Surrogate-model predictions for possibly hypothetical materials (not calculations):

a-(Nb2O5)0.266(La2O3)0.173(TiO2)0.317(ZrO2)0.245 by ML-r²SCAN with HSE06's shift (remark: a learned potential made the glass; this method failed a lab check) => predicted optical band gap (Tauc) 4.36 eV
In0.25Ga0.75As/In0.4375Al0.5625As0.375P0.625, pseudomorphic on GaAs(001) by ML-HSE06 + SOC (remark: this method failed a lab check) => conduction band offset ΔE_c (positive if lower in In0.25Ga0.75As) 0.44 eV
K2PuI4Cl2 (space group I4/mmm) by ML-r²SCAN+rVV10 => enthalpy of formation -1.66 eV per atom
amorphous Hf51Si29Mo20 oxynitride with 6% N by ML-r²SCAN+rVV10 (remark: a learned potential made the glass) => elastic modulus 101 GPa
cubic NdMg2 (111) on tetragonal AlInAs2 (100) [zincblende (110)] by ML-r²SCAN+rVV10 (remark: this method failed a lab check) => work of separation 1.90 J m-2
BaP2O6 (space group P212121) by ML-r2SCAN meta-GGA => ε_elec from r2SCAN 2.61
monoclinic La2Hf5O13(001) (space group P2/m, no. 10) by ML-r2SCAN meta-GGA => IP 6.47 eV
tetragonal LiCu2AsS4 (space group I-42m, no. 121) by ML-r²SCAN, without spin-orbit coupling, over all directions => CBM effective mass 0.67 m0
monoclinic CaRh3Sb2(001) (space group C2/m, no. 12) by ML-r2SCAN meta-GGA => γ_surf 1.20 J m-2
a-Ta0.6Si0.4O2.3/Ge7Sn stack by ML-r²SCAN with hybrid band edges (remark: a learned potential made the glass; this method failed a lab check) => conduction-band offset ΔE_c (Ta0.6Si0.4O2.3 minus Ge7Sn) 2.34 eV
triclinic Ag2Cu3F8 (space group P-1, no. 2) by ML-HSE06 hybrid DFT => high-frequency relative permittivity 2.63
hexagonal cobalt (space group P63/mmc, no. 194), Ni as a dilute alloying solute by ML-r2SCAN meta-GGA => enthalpy of solution from the pure element 0.08 eV